* In0.125Al0.875As0.5P0.5/AlSb0.625As0.375 on InP(001): ML-HSE06 + SOC (remark: this method failed a lab check) barrier height for electrons going from the first layer to the second layer 0.44 eV
* AlSb0.8125As0.1875/In0.6875Ga0.3125As0.6875Sb0.3125 on AlSb(001): ML-HSE06 + SOC (remark: this method failed a lab check) barrier height for electrons going from the first layer to the second layer -1.15 eV
* In0.125Al0.875As0.25P0.75/Ga0.375Al0.625As on GaAs(001): ML-HSE06 + SOC (remark: this method failed a lab check) barrier height for electrons going from the first layer to the second layer 0.42 eV
* Ge0.875Sn0.125/Si0.75Ge0.25 on Si0.75Ge0.25(001): ML-HSE06 + SOC (remark: this method failed a lab check) barrier height for electrons going from the first layer to the second layer -0.22 eV